# Learned estimates of DFT results for known or invented materials (not simulated directly)

With ML-r2SCAN+rVV10, we obtain for CrCuSbSe4 [Cmm2] a heat of formation of -0.41 eV/atom.

With ML-r2SCAN meta-GGA, we obtain for NbPd5Al4 [P4/mmm, #123] a heat of formation of -0.79 eV/atom.

Calculations on Fr3CsRb8Mg4F20 [Fdd2] with ML-r2SCAN meta-GGA yield a heat of formation of -3.23 eV/atom.

Calculations on Ba2Au3Pb5 [Ibam] with ML-r2SCAN meta-GGA yield a heat of formation of -0.51 eV/atom.

Calculations on Se2F7 [Imma] with ML-r2SCAN+U yield a heat of formation of -1.73 eV/atom.

With ML-r2SCAN meta-GGA, we obtain for Pd3Ni4Ge [I4/mmm, #139] a heat of formation of -0.08 eV/atom.

With ML-r2SCAN meta-GGA, we obtain for FrCO2N5 [C2/c] a heat of formation of -0.12 eV/atom.

With ML-HSE06 hybrid DFT, we obtain for Al2Ge2O7 [Fdd2, #43] a heat of formation of -2.33 eV/atom.

With ML-r2SCAN+U, we obtain for CoIn2GeO6 [P-31m, #162] a heat of formation of -1.75 eV/atom.

Calculations on Hf2Ti2CN [Cmme, #67] with ML-r2SCAN meta-GGA yield a heat of formation of -1.08 eV/atom.

Calculations on Ba2SrCu3O6 [P4/mmm] with ML-DFT (PBEsol) yield a heat of formation of -1.67 eV/atom.

Calculations on Ag4TeSe2 [P1, #1] with ML-HSE06 hybrid DFT yield a heat of formation of -0.10 eV/atom.

Calculations on ScZrSnC [P-3m1, #164] with ML-r2SCAN meta-GGA yield a heat of formation of -0.82 eV/atom.

With ML-r2SCAN+D4, we obtain for CuHg2AlS4 [C2/c, #15] a heat of formation of -0.55 eV/atom.

With ML-r2SCAN meta-GGA, we obtain for Na4GaCo2Si3O12Br [Cc, #9] a heat of formation of -2.25 eV/atom.

Calculations on Cs2TlGa4AgBr16 [P2_12_12_1, #19] with ML-r2SCAN+rVV10 yield a heat of formation of -1.13 eV/atom.